crystal  functional  remark  hole barrier from the first layer into the second [eV]
AlSb/In0.125Al0.5625Ga0.3125As0.125Sb0.875 heterojunction on GaAs0.0625Sb0.9375(001)  ML-HSE06 + spin-orbit coupling  this method failed a lab check  -0.14
GaAs0.375Sb0.625/AlAs on InP(001)  ML-HSE06 + spin-orbit coupling  this method failed a lab check  0.97
Ga0.5625Al0.4375As/In0.375Ga0.625As0.8125Sb0.1875 heterojunction on InP(001)  ML-HSE06 + spin-orbit coupling  this method failed a lab check  -0.29
Ge/Si0.9375Ge0.0625 on Si0.8125Ge0.1875(001)  ML-HSE06 + spin-orbit coupling  this method failed a lab check  0.94
In0.6875Al0.3125P0.625Sb0.375/InAs0.0625P0.625Sb0.3125 heterojunction on GaAs0.125Sb0.875(001)  ML-HSE06 + spin-orbit coupling  this method failed a lab check  -0.09
Al0.9375In0.0625As/Ge0.625Si0.375 heterojunction on Si0.875Ge0.125(110)  ML-HSE06 + spin-orbit coupling  this method failed a lab check  -0.72
Hg0.5Zn0.5S0.4375Te0.5625/GaAs0.375Sb0.625 on GaSb(001)  ML-HSE06 + spin-orbit coupling  this method failed a lab check  -0.59
Cd0.625Zn0.375Se/Al0.0625In0.9375As heterojunction on GaSb(110)  ML-HSE06 + spin-orbit coupling  this method failed a lab check  -0.77